# Learned estimates of DFT results for possibly hypothetical materials

ML-HSE06 + SOC run on InAs–In0.25Ga0.75As0.5625Sb0.4375 heterointerface (substrate: GaAs(001)) (remark: this method failed a lab check) finished: valence band discontinuity ΔEv (positive if higher in InAs) = -0.3 eV
ML-HSE06 + SOC run on Hg0.4375Zn0.4375Cd0.125Te/Zn0.5625Mg0.4375S0.4375Te0.5625 on Zn0.3125Mg0.6875Te(110) (remark: this method failed a lab check) finished: valence band discontinuity ΔEv (positive if higher in Hg0.4375Zn0.4375Cd0.125Te) = 0.6 eV
ML-HSE06 + SOC run on In0.1875Ga0.8125Sb–AlAs0.0625Sb0.9375 heterointerface (substrate: InP(110)) (remark: this method failed a lab check) finished: valence band discontinuity ΔEv (positive if higher in In0.1875Ga0.8125Sb) = 0.6 eV
ML-HSE06 + SOC run on Al0.125Ga0.875N–ZnO heterointerface (substrate: GaN(0001)) (remark: this method failed a lab check) finished: valence band discontinuity ΔEv (positive if higher in Al0.125Ga0.875N) = -0.2 eV
ML-HSE06 + SOC run on Ge0.875Sn0.125–Si0.1875Ge0.8125 heterointerface (substrate: Ge(001)) (remark: this method failed a lab check) finished: valence band discontinuity ΔEv (positive if higher in Ge0.875Sn0.125) = 0.4 eV
ML-HSE06 + SOC run on GaSb–Al0.5Ga0.5As0.1875Sb0.8125 heterointerface (substrate: GaSb(001)) (remark: this method failed a lab check) finished: valence band discontinuity ΔEv (positive if higher in GaSb) = 0.3 eV
ML-HSE06 + SOC run on In0.25Al0.3125Ga0.4375N–Mg0.25Zn0.75O heterointerface (substrate: ZnO(0001)) (remark: this method failed a lab check) finished: valence band discontinuity ΔEv (positive if higher in In0.25Al0.3125Ga0.4375N) = 0.2 eV
ML-HSE06 + SOC run on AlAs0.25P0.75–GaAs0.8125P0.1875 heterointerface (substrate: AlP(110)) (remark: this method failed a lab check) finished: valence band discontinuity ΔEv (positive if higher in AlAs0.25P0.75) = -1.0 eV
ML-HSE06 + SOC run on CdS0.8125Te0.1875/In0.8125Al0.1875As on In0.046Al0.954Sb(110) (remark: this method failed a lab check) finished: valence band discontinuity ΔEv (positive if higher in CdS0.8125Te0.1875) = -0.7 eV
ML-HSE06 + SOC run on GaAs0.75P0.25–Al0.5Ga0.5As heterointerface (substrate: In0.1875Al0.8125P(001)) (remark: this method failed a lab check) finished: valence band discontinuity ΔEv (positive if higher in GaAs0.75P0.25) = 0.1 eV
ML-HSE06 + SOC run on AlAs0.75Sb0.25/ZnSe0.625Te0.375 on InP(001) (remark: this method failed a lab check) finished: valence band discontinuity ΔEv (positive if higher in AlAs0.75Sb0.25) = 0.3 eV
ML-HSE06 + SOC run on Al0.9375Ga0.0625Sb–In0.375Al0.625As heterointerface (substrate: InP(001)) (remark: this method failed a lab check) finished: valence band discontinuity ΔEv (positive if higher in Al0.9375Ga0.0625Sb) = 0.8 eV